# Predictions of a model fitted to DFT for known or invented materials (not simulated directly)

compound, space group, system, theory, remark, result
tin (Sn), I41/amd, dilute Si solute, ML-r²SCAN, -, heat of solution from its element 0.95 eV
diamond(110)/Nb3Ga interface, -, -, ML-r²SCAN with HSE06 band edges, this method failed a lab check, electron barrier 4.33 eV
Mg3BSb3, P63/m, -, ML-r²SCAN, -, shear modulus 15.7 GPa
"cubic barium sulfide (100)/rhombohedral Sb2Te2Se(0001), fit 2", -, -, ML-r²SCAN+rVV10 with HSE06 band edges, -, valence offset (film less substrate) -0.51 eV
amorphous zirconium hafnium titanium silicon oxide (Zr0.69Hf0.21Ti0.05Si0.05O2), -, -, ML-r²SCAN+rVV10, a learned potential made the glass, Young's modulus 137 GPa
Sc6Nb2C7H, Fm-3m, (1 0 0)-oriented surface, ML-r²SCAN, -, surface energy 1.34 J/m²
HfPd2, I4/mmm, -, ML-r²SCAN, -, shear modulus 42.7 GPa
Bi1 Li1 S2, I-42d, "Li and Bi on each other's sites, charge: 0", ML-r²SCAN, -, energy to exchange two nearby atoms 0.53 eV
Ca1 Mg1 O5 Rh2, C2/m, -, ML-r²SCAN, without LO-TO splitting, highest zone-center phonon frequency 634 cm⁻¹
amorphous Si15Te85, -, -, ML-r²SCAN with HSE06's shift, a learned potential made the glass; this method failed a lab check, estimated Tauc gap 0.71 eV
Mn1 Nb3 S10 W1 Zn2, R-3m, -, ML-r²SCAN+rVV10, -, shear modulus 41.7 GPa
alumina/Cd3Ir interface, -, -, ML-r²SCAN, a learned potential made the glass, unrelaxed work of separation 0.68 J/m²
rhombohedral calcium carbonate (10-11) with an anti-ThCr2Si2-type Gd2BiO2(001) overlayer, -, -, ML-r²SCAN+rVV10, this method failed a lab check, work of separation 1.02 J/m²
amorphous titanium hafnium zirconium oxide (Ti0.43Hf0.32Zr0.25O2), -, -, ML-r²SCAN with HSE06's shift, a learned potential made the glass; this method failed a lab check, estimated Tauc gap 4.25 eV
"hafnium oxide/crystalline V3TaN4 interface, interfacial oxygen 7 nm⁻²", -, -, ML-r²SCAN, a learned potential made the glass, unrelaxed work of separation 3.69 J/m²
junction between Zn0.6875Cd0.3125Se and MgS0.9375Te0.0625 grown on GaAs0.3125P0.6875(001), -, -, ML-HSE06 with spin–orbit coupling, this method failed a lab check, hole barrier from the first layer into the second 0.90 eV
Ce(NO3)2(OH)2·2H2O, C2/c, -, ML-r²SCAN+rVV10, without LO-TO splitting, highest zone-center phonon frequency 3727 cm⁻¹
Ruddlesden-Popper Ca3Ti2O7(100) with an orthorhombic magnesium germanium nitride (010) overlayer, -, -, ML-r²SCAN+rVV10, this method failed a lab check, work of separation 2.44 J/m²
tetragonal barium titanate (210) with an orthorhombic molybdenum trioxide (100) overlayer, -, -, ML-r²SCAN+rVV10, this method failed a lab check, work of separation 0.57 J/m²
ZrSn2O6, Pca21, -, ML-r²SCAN+rVV10, -, estimated band gap 2.78 eV
amorphous Si58Lu18Al14B10 oxynitride with 61% N, -, -, ML-r²SCAN, a learned potential made the glass, static dielectric constant 9.3
Pd5PbSe2, I4/mmm, -, ML-r²SCAN, -, estimated band gap 0.00 eV
"orthorhombic distrontium silicide (001) with a C40 tantalum digermanide (0001) overlayer, fit 2", -, -, ML-r²SCAN+rVV10, this method failed a lab check, work of separation 1.66 J/m²
Er4 Ga2 In5, P2/m, -, ML-r²SCAN, -, plasma frequency 3.81 eV